crystal & functional & free energy of segregation to grain boundaries [eV] \\
\hline
sodium in iridium at 650 K & ML-DFT (r2SCAN) & -0.92 \\